Estimates, from a fitted model

Table. ML-estimated heat of formation [eV/atom].
Bi2Se0.7Te2.3: -0.19
KZn2H5F4: -1.49
strontium hexafluorosilicate: -3.81
Zr0.87Y0.13O1.962: -3.77
Ni0.67S1.96Se0.04: -0.31
Mg3LaRhO6 (magnesium lanthanum rhodium oxide): -2.73
NaTlS: -0.76
CaNi6 intermetallic: -0.14
Te3Pb8: -0.21
GdSO4: -2.73
Pb3F8: -2.18
Nb3N5 (niobium nitride): -0.96
NI3: 0.35
YCu2O5 (yttrium copper oxide): -1.75
B3S7: -0.42
Fe0.87Ru0.2Te (iron ruthenium telluride): -0.17
As6Cl4O2: -0.64
CaGd2Te4 (calcium gadolinium telluride): -1.65
Rb4Cd3Cl10 (rubidium cadmium chloride): -1.82
V3Pd5 intermetallic: -0.19
Cs6Na3Ce2F15 (cesium sodium cerium fluoride): -3.44
Ho5Fe3Ir2O16 (holmium iron iridium oxide): -2.63
CaCeO3: -3.56
FeBi3 intermetallic: 0.10
BBrF6: -1.80
Ba3As4 (barium arsenide): -1.10
Ga2Ge2O7: -2.07
Mn0.0275Al0.15Fe2.7225O4 (manganese aluminum iron oxide) (Fd-3m, #227): -1.78
TbSbO4: -2.68
BaYb2O4 (barium ytterbium oxide): -3.55
Ag3S2: -0.11
Bi25FeSe39 (I23): -0.31